A fitted model's guesses for real and hypothetical materials.

ML-r2SCAN meta-GGA run on Bi₂NiSc₄ (#140) finished: smallest intraband plasma frequency = 0.66 eV
ML-r²SCAN+rVV10 run on Cu₂NiS₆W (#13) finished: CIE 1976 lightness = 67.6
ML-r2SCAN meta-GGA run on CuNb3(PO4)6 (R3) finished: electron effective mass for density of states calculations = 18.4 m0
ML-r2SCAN meta-GGA run on IrNi₆Tc (#123) finished: transverse contraction ratio = 0.319
ML-r2SCAN meta-GGA run on AcGaN2 (P21/c), at 300 K finished: median heat-carrier lifetime = 10.7 ps
ML-r2SCAN meta-GGA run on Y3Mg (P4) finished: single-crystal elastic constant C11 = 65 GPa
ML-r2SCAN meta-GGA run on Al₂Cu₂₁MnRh₄ (#139) finished: density of states at the Fermi energy = 0.358 per eV per atom
ML-r2SCAN meta-GGA run on BNSi₃Sn (#164) finished: C_abs/V of a small sphere in water (400–700 nm) = 8.77 μm²/μm³
ML-r2SCAN meta-GGA run on Ag₆O₈PbTe (#141) finished: cv at 298 K = 0.305 J g⁻¹ K⁻¹
ML-r²SCAN + spin-orbit coupling run on BiCaNa (#129) finished: valence-band spin-splitting coefficient α = 0.0000 eV Å
ML-r2SCAN meta-GGA run on AlMo₃S₈V (#160) finished: single-crystal elastic constant C12 = 54 GPa
ML-r²SCAN+U run on Ba₂Ca₂CuF₁₄Mn (#15) finished: volume per atom = 14.0 Å^3/atom
ML-r²SCAN+U run on Ca₃O₉Sn₂Ti(10-11) slab (#164) finished: predicted Eg(surface) = 2.69 eV
ML-r²SCAN+rVV10 shifted to the HSE06 gap run on Ag₃CsDy₂Te₅ (#63) finished: direct absorption onset at α = 10 μm⁻¹ = 2.55 eV
ML-r2SCAN meta-GGA run on Bi₂MgNi₃ (#123) finished: longitudinal wave speed cL = 3.29 km/s
ML-r²SCAN + spin-orbit coupling run on RbH2PO3S (Cm) finished: spin-orbit-induced spin splitting in the valence band = 4.28 meV